Predictions of a model fitted to DFT for real and hypothetical materials

ML-DFT-r2SCAN gives Cs2LiP in #63 a high-frequency dielectric constant ε_∞ of 5.43. ML-DFT-r2SCAN predicts that a neutral Ba vacancy in BaB2S6 in Cmce (Ba-rich) has an E_f of 7.59 eV. ML-RPBE predicts that the Pd4GeSn (101) surface in #62 has an E_ads(C) from RPBE of 3.49 eV. ML-r2SCAN+rVV10 gives Li2SrMgBr6 in R3 an E_f of -1.90 eV/atom. ML-r2SCAN+rVV10 gives amorphous Hf58Sn42 oxide (remark: a learned potential made the glass) a gravimetric density of 8.21 g cm⁻³. ML-DFT-r2SCAN gives LiGaSiO4 in #82 a predicted band gap of 5.08 eV. ML-DFT-r2SCAN gives Cs2SeO4 in Pnma a static ε_r of 7.0. an ML model of the study of adsorption in HSE06+D4 (starting from r2SCAN's structures) gives the (01-18) surface of Ca2Rh3Ge in R-3m an energy change on sulfur adsorption using the HSE06 hybrid functional with Grimme's D4 dispersion of -2.89 eV. ML-DFT-r2SCAN predicts that the CaY2Ag3 (110) surface in #44 has a surface energy σ of 0.90 J m⁻². ML-DFT-r2SCAN gives the Cs4Hg3ZnIn4Te12 (10-1) surface in #15 an ionization potential (IP) of 4.68 eV. ML-r2SCAN+rVV10 predicts that amorphous Zn49Al27Fe24 oxide (remark: a learned potential made the glass) has a formation energy per atom (E_form) of -2.19 eV/atom. ML-r2SCAN+rVV10 with HSE06 band edges predicts that Eu on Bi's site in Bi2TeSe2 in R-3m (in the growth that favours it most) (remark: further charges may be stable) has a formation energy with the Fermi level at midgap of 0.55 eV. ML-r2SCAN with HSE06 band edges gives La_W in La2W2O9 in #60 (optimal growth conditions for forming the defect) (remark: further charges may be stable) a formation energy with the Fermi level at midgap of 3.73 eV. ML-r2SCAN with HSE06 band edges predicts that Li_Sr in Sr4Ga2O7 in #14 (optimal growth conditions for forming the defect) (remark: further charges may be stable) has a formation energy with the Fermi level at midgap of 0.53 eV. ML-DFT (LDA) predicts that the Sr2MgReN4 (001) surface in #11 has a surface energy σ of 0.92 J m⁻². ML-HSE06 with spin–orbit coupling predicts that In0.625Ga0.375As0.125P0.875/In0.3125Al0.6875As on InP(001) (remark: this method failed a lab check) has a conduction band lineup (In0.3125Al0.6875As measured from In0.625Ga0.375As0.125P0.875) of 0.45 eV. ML-DFT-r2SCAN gives amorphous Si–As–Se–O (22 at.% Si, 23 at.% As, 32 at.% Se and 23 at.% O) (remark: a learned potential made the glass) a static k value of 7.22. ML-DFT-r2SCAN gives Pd4Pb3 in #63 a B_0 of 101 GPa. ML-DFT-r2SCAN gives K2BaHfW2O9 in #156 a B_0 of 196 GPa. ML-r2SCAN+rVV10 gives ThO2(111) covered by Sn(100) (remark: this method failed a lab check) an interface separation energy of 0.55 J m⁻². ML-r2SCAN+rVV10 predicts that Fm-3m Pb(100) on Pnma YAlO3(001) (remark: this method failed a lab check) has a work of separation per unit area of 0.60 J m⁻². ML-r2SCAN+rVV10 gives the Mo2C(101)/Cu2MgSiS4(110) interface (remark: this method failed a lab check) a work of separation per unit area of 1.88 J m⁻². ML-DFT-r2SCAN gives amorphous Ta0.61La0.21Si0.18Ox (remark: a learned potential made the glass) a static k value of 16.1. ML-r2SCAN with HSE06's shift gives amorphous Hf-Si-Sc-O-N (cation ratio Hf:Si:Sc = 59:26:15, N/(N+O) = 0.22) (remark: a learned potential made the glass; this method failed a lab check) a predicted Tauc band gap of 4.20 eV. ML-r2SCAN+rVV10 gives NaZrUS4 in #146 an E_f of -1.77 eV/atom. ML-DFT-r2SCAN predicts that a PtZn/ZnTe(110) Schottky junction has an interfacial energy γ of 1.04 J m⁻². ML-r2SCAN+rVV10 gives V_Sb[0] in RbSbSe2 in #15 (Sb-rich) an E_f of 2.06 eV. ML-r2SCAN with HSE06 band edges gives Cd_i in CdSnO3 in #15 (optimal growth conditions for forming the defect) (remark: further charges may be stable) a formation energy with the Fermi level at midgap of -0.41 eV. ML-r2SCAN+rVV10 gives K3Cs5Br8 in #193 (remark: without LO-TO splitting) a highest optical phonon frequency at Γ of 144 cm^-1. ML-DFT-r2SCAN predicts that amorphous Ga0.73Sr0.15In0.12Ox (remark: a learned potential made the glass) has a static k value of 11.9. ML-r2SCAN+rVV10 predicts that Sn2N2BrF in #99 has an E_f of -0.69 eV/atom. ML-r2SCAN with HSE06's shift predicts that amorphous Si-Ca-Y-O-N (cation ratio Si:Ca:Y = 65:29:6, N/(N+O) = 0.09) (remark: a learned potential made the glass; this method failed a lab check) has a predicted Tauc band gap of 5.94 eV.